These calculated values have been blurred a little, so none is exact.

The grain boundary segregation energy for the lowest-energy site that approximate r2SCAN assigns to Hg solute in Co at 400 K is about -1.1 eV.
Note that the approximate r2SCAN grain boundary segregation energy for the lowest-energy site for Ba solute in W at 450 K is about -3.97 eV.
Approximate r2SCAN predicts the grain boundary segregation energy for the lowest-energy site for K in Ag at 550 K to be about -1.0 eV.
Applied to Ru in W at 700 K, approximate r2SCAN gives the grain boundary segregation energy for the lowest-energy site as about -2.11 eV.
Result for Br solute in Mo at 850 K, approximate r2SCAN level, grain boundary segregation energy for the lowest-energy site: -2.48 eV.
Q: What is the approximate r2SCAN grain boundary segregation energy for the lowest-energy site for Si solute in Ir at 550 K? A: -1.4 eV.
If you need the grain boundary segregation energy for the lowest-energy site for manganese in hexagonal close-packed cobalt at 850 K, approximate r2SCAN gives about -0.18 eV.
The entry for Sc solute in Ir at 750 K records the approximate r2SCAN grain boundary segregation energy for the lowest-energy site as -0.74 eV.
In approximate r2SCAN, the grain boundary segregation energy for the lowest-energy site associated with Li solute in W at 700 K is -1.1 eV.
Approximate r2SCAN predicts the grain boundary segregation energy for the lowest-energy site for B solute in Mo at 600 K to be about -4.1 eV.
Modelling Si solute in Ti at 400 K with approximate r2SCAN, one finds that the grain boundary segregation energy for the lowest-energy site is about -0.32 eV.
With the approximate r2SCAN functional, the grain boundary segregation energy for the lowest-energy site for Al solute in Au at 700 K works out to 0.14 eV.
The predicted grain boundary segregation energy for the lowest-energy site for I in W at 700 K, using approximate r2SCAN, is about -3.16 eV.
Q: What is the approximate r2SCAN grain boundary segregation energy for the lowest-energy site for Br solute in Ru at 500 K? A: -1.76 eV.
In the case of N solute in Pd at 800 K, the grain boundary segregation energy for the lowest-energy site from approximate r2SCAN is about -0.51 eV.
We report the approximate r2SCAN grain boundary segregation energy for the lowest-energy site for P in Pd at 400 K as -2.1 eV.
Method: approximate r2SCAN; property: grain boundary segregation energy for the lowest-energy site; structure: As solute in Co at 900 K; value: -1.37 eV.
